ML estimates for possibly hypothetical materials (not first-principles results):

C13H19ClO4 [P21] by ML-r2SCAN+rVV10 => mean electron effective mass 9.8 m_e
Ag2CdSiS4 [Pmn21] by ML-DFT-r2SCAN => mean electron effective mass 0.225 m_e